ZrRh3 on β-Ga2O3(100) was studied in ML-r2SCAN with HSE06 band edges (remark: this method failed a lab check), where its n-SBH equals 0.36 eV.
Ba2In5As in P4/mmm, no. 123 was studied in ML-r²SCAN, where its bulk modulus B_0 equals 33.9 GPa.
Within ML-r2SCAN+rVV10, a-B18.2Ge11.7Al3.6P2.9O63.5 (remark: a learned potential made the glass) is found to have a density of 2.67 g/cc.
Within ML-r²SCAN, Ba4Zn15Ag15Ru4 in P4mm is found to have a free-carrier plasma frequency of 3.21 eV.
the Cu(100)/ML SnO junction was studied in ML-r2SCAN+rVV10, where its unrelaxed work of separation W_sep equals 1.24 J m-2.
amorphous Si61Al22Ta17 oxynitride with 10% N was studied in an ML model of a learned potential, where its density equals 3.32 g/cc.
Within ML-r²SCAN, the (111) surface of NbMoPd6 in Pmm2, no. 25 is found to have a work function Φ of 4.64 eV.
a-La25.1Si12.4O62.5 was studied in an ML model of a learned potential, where its density equals 5.23 g/cc.
amorphous Ni30Sc49H21 at 2.448 g/cm³ was studied in ML-r²SCAN (remark: a learned potential made the glass), where its low-frequency dielectric constant equals 16.1.
Within ML-HSE06, NaRb3Au4 in Pmm2, no. 25 is found to have a predicted E_gap of 0.00 eV.
Within ML-r2SCAN+rVV10, Y4Ga4Se3S9 in Cc, no. 9 is found to have an electron effective mass of 1.15 m0.
NaNbO3/KTa0.5Nb0.5O3 on AgNbO3(001) was studied in an ML model of a dielectric-dependent hybrid+SOC (remark: this method failed a lab check), where its CBO (KTa0.5Nb0.5O3 relative to NaNbO3) equals -0.10 eV.
Within ML-r2SCAN+rVV10 with HSE06 band edges, the Cmcm MgTi2O5(001)/P4/nmm SnO(001) heterointerface is found to have a VBO (MgTi2O5 relative to SnO) of -2.49 eV.
MgZn2Al2 in I4/mmm, no. 139 was studied in ML-r²SCAN, where its free-carrier plasma frequency equals 7.12 eV.
The (021) surface of Ho2Al7Cr42Pd7Au in Cmcm, no. 63 was studied in ML-r²SCAN, where its surface energy σ equals 1.96 J m-2.
La2ScVO6 in P2_1/c, no. 14 was studied in ML-HSE06, where its predicted E_gap equals 2.83 eV.